These notes report only estimates from a machine-learned model of what the named methods would give, not calculations or measurements. Some random noise has been added.

Here the pair binding energy for vanadium at an interstitial site and Bi substituting for Ge on neighbouring sites in Ge (Fd-3m) (remark: all defects neutral) is given by surrogate HSE06 as about 0.8 eV.
System: the vanadium interstitial with Sb on the Si sublattice as its nearest neighbour in silicon; functional: surrogate HSE06; pairing energy (isolated neutral defects minus neutral pair, positive if bound): 0.63 eV.
The surrogate HSE06 data give the pairing energy (isolated neutral defects minus neutral pair, positive if bound) for the nearest-neighbour pair of one Ba atom in place of a host Ge atom and the Hf_i defect in germanium as 2.6 eV.
Within surrogate HSE06, the neutral-pair binding energy (positive when the pair is more stable than its separate neutral parts) for SiGe containing Ca occupying one Ge site and Na occupying one Ge site as nearest neighbours comes to 3.0 eV.
Estimated defect-pair binding energy for a pair of adjacent defects in SiGe, ordered as zinc blende (the real alloy is random) comprising an extra C atom between lattice sites and the vanadium-on-Ge substitution (remark: all defects neutral) (surrogate HSE06): 3.1 eV.
With exchange and correlation described by surrogate HSE06, the binding energy for the nearest-neighbour configuration of a single Sn atom replacing Ge and the Ni interstitial in germanium (remark: all defects neutral) is about 0.04 eV.
Within the surrogate HSE06 approximation, the sequential binding energy (energy with which the preformed neutral cluster holds one further neutral interstitial) for the Cl_i defect bound to a complex of one vacancy and three Ga on adjoining lattice sites in germanium takes the value 4.6 eV.
In the surrogate HSE06 description of the vanadium interstitial and the Ag_Ge substitutional defect side by side in SiGe, ordered as zinc blende (the real alloy is random), the binding energy (energy released when two neutral defects form a neutral pair) is 1.7 eV.
